rhombohedral NaHoS2(10-14) deposited on tetragonal SrO2(001) | ML-r2SCAN+rVV10 with HSE06 band edges (remark: 4f levels left out) | ΔEv (NaHoS2 relative to SrO2): 1.12 eV
Sb in R-3m, dilute Cu solute | ML-r2SCAN+rVV10 | enthalpy of solution from the pure element: 1.14 eV
CrHfO6Sb in P-31c, No. 163 | ML-r2SCAN+U | incompressibility: 207 GPa
BiHfMg in P4/nmm, No. 129 | ML-DFT-HSE06 | estimated electronic band gap: 0.00 eV
AlGa4N5 in P-4m2, No. 115 | ML-DFT-r2SCAN | ε∞ (r2SCAN): 5.20
Cu2O6TiZr in I4mm, No. 107, Cu interstitial migration, ion charge: 2, path: the easiest | ML-HSE06 on a learned potential's paths | Em: 0.51 eV
4H-SiC with a CaSiO3 overlayer | ML-r2SCAN with hybrid band edges (remark: a learned potential made the glass; this method failed a lab check) | electron barrier height: 1.48 eV
AgAs3Ca3K2 in R-3m, No. 166 | ML-DFT-r2SCAN | incompressibility: 31.4 GPa
Ca4Pd12Ni in Im-3m | ML-DFT-r2SCAN | shear modulus of elasticity: 32.6 GPa
1L PdS2 in contact with HfN(100) | ML-r2SCAN+rVV10 | unrelaxed interfacial cleavage energy: 3.61 J/m²
CdGd3O in Pm-3m, No. 221, neutral Va_{Cd}, Cd-rich | ML-DFT-r2SCAN | defect formation energy: 2.85 eV
BiLa3O6 in Cmc2_1, No. 36 | ML-r2SCAN+rVV10 | incompressibility: 93 GPa